Surrogate-model predictions

{"compound": "beta-Si3N4", "space_group": "P63/m", "system": "titanium at a silicon site beside a La_Si substitution", "method": "ML-estimated HSE06", "complex binding energy, La_Si(-1) + Ti_Si(-1) → La_Si–Ti_Si(-2) [eV]": -0.38}
{"compound": "ordered crystalline IGZO", "space_group": "P2/m", "system": "diffusion of interstitial vanadium, +3 charge state", "method": "ML-estimated r2SCAN", "migration barrier [eV]": 1.2}
{"compound": "diamond cubic Si", "space_group": "Fd-3m", "system": "Ni interstitial as a nearest neighbour of the Si monovacancy", "method": "ML-predicted HSE06", "energy lowering upon pairing, v_Si(0) + Ni_i(0) → v_Si–Ni_i(0) [eV]": 1.33}
{"compound": "alpha-quartz GeO2", "space_group": "P3121", "system": "I_O-Sn_Ge complex", "method": "surrogate HSE06", "remark": "shallow levels aren't counted", "ε(+1/0) measured down from the conduction band edge [eV]": 0.9}
{"compound": "SnO", "system": "C(i) carrying total charge 0, tetragonal", "method": "surrogate r2SCAN", "migration enthalpy [eV]": 1.38}
{"compound": "alpha-Al2O3", "space_group": "R-3c", "system": "Sn on Al's site next to Zn on Al's site", "method": "surrogate HSE06", "remark": "shallow levels aren't counted", "(0/-2) level measured from the valence band maximum [eV]": 6.29}
{"compound": "wurtzite ZnO", "system": "single Mo atom replacing Zn and substitutional Al on the Zn site side by side", "method": "ML-HSE06", "pair binding energy at total charge +3 [eV]": -0.95}
{"compound": "monoclinic HfO2", "system": "complex of Ba on the Hf site and a vacant Hf site", "method": "ML-predicted HSE06", "complex binding energy with E_F at mid-gap [eV]": -0.05}
{"compound": "bulk 2H-MoS2", "system": "H at an interstitial site immediately neighbouring an interstitial Cl atom", "method": "surrogate HSE06", "association energy for Cl_i(+1) + H_i(+1) → Cl_i–H_i(+2) [eV]": 0}
{"compound": "tetragonal SrTiO3", "space_group": "I4/mcm", "system": "nearest-neighbour configuration of the Zn-on-Ti substitution and a vacancy on the Sr sublattice", "method": "estimated HSE06", "binding energy (Fermi level at mid-gap) [eV]": -0.27}
{"compound": "c-In2O3", "system": "nearest-neighbor pair of Ti in place of one In atom and Si substituting for O", "method": "ML-HSE06", "binding energy (positive if they attract) (between neutral defects) [eV]": 1.1}
{"compound": "sinoite (Si2N2O)", "system": "H_i defect adjacent to Ga at a site normally held by Si", "method": "estimated HSE06", "binding energy for all-neutral constituents [eV]": 4.9}
{"compound": "h-BN", "space_group": "P63/mmc", "system": "C on B's site next to Nb on B's site", "method": "surrogate HSE06", "remark": "shallow levels aren't counted", "transition level for +1/0 relative to the VBM [eV]": 3.54}
{"compound": "β-Ga2O3", "system": "Cl on O's site next to Mo on Ga's site", "method": "surrogate HSE06", "remark": "shallow levels aren't counted", "CBM-referenced depth of ε(+2/+1) [eV]": 1.61}
{"compound": "rutile SnO2", "system": "nearest-neighbour configuration of a vacancy left by a missing Sn atom and the Cu interstitial", "method": "ML-predicted HSE06", "remark": "shallow levels aren't counted", "-2/-3 ionization level above the VBM [eV]": 2.83}
{"compound": "zinc-blende GaP", "space_group": "F-43m", "system": "As on Ga's site next to interstitial K", "method": "ML-predicted HSE06", "binding energy (attraction positive) for As_Ga(+1) + K_i(+1) → As_Ga–K_i(+2) [eV]": -0.22}
{"compound": "zinc-blende SiC", "system": "Ga at a site normally held by C immediately neighbouring the Zn_Si substitutional defect", "method": "ML-predicted HSE06", "remark": "shallow levels aren't counted", "charge transition level (+2/+1) below the conduction band minimum [eV]": 2.2}
{"compound": "monoclinic ZrO2", "system": "Sn occupying one Zr site in the first coordination shell of a single N atom replacing O", "method": "ML-HSE06", "binding energy (positive if they attract) (between neutral defects) [eV]": 0.37}
{"compound": "wurtzite AlN", "system": "substitutional Se on the N sublattice diffusing with a N vacancy in the 0 charge state", "method": "ML-predicted r2SCAN", "migration enthalpy [eV]": 5.05}
{"compound": "zircon (ZrSiO4)", "system": "Ca on Si's site next to a vacancy of Si", "method": "ML-estimated HSE06", "association energy for Ca_Si(-2) + v_Si(0) → Ca_Si–v_Si(-2) [eV]": 1.45}
{"compound": "HfZrO4", "space_group": "Pc", "system": "one Li atom in place of a host Zr atom next to the La-on-Hf substitution, an ordered alloy", "method": "surrogate HSE06", "binding energy (positive if they attract) (La_Hf(-1) + Li_Zr(-3) → La_Hf–Li_Zr(-4)) [eV]": -0.17}
{"compound": "2H-WS2", "space_group": "P63/mmc", "system": "nearest-neighbour configuration of an extra H atom between lattice sites and Fe substituting for W", "method": "ML-HSE06", "charge-conserving binding energy for Fe_W(-2) + H_i(+1) → Fe_W–H_i(-1) [eV]": 1.61}
{"compound": "LiTaO3", "space_group": "R3c", "system": "migration of interstitial Sc, rhombohedral, charge +3", "method": "surrogate r2SCAN", "migration barrier [eV]": 2.75}
{"compound": "zinc-blende GaAs", "space_group": "F-43m", "system": "nearest-neighbor pair of a fluorine interstitial and selenium at an arsenic site", "method": "ML-estimated HSE06", "complex binding energy with E_F at mid-gap [eV]": 0.46}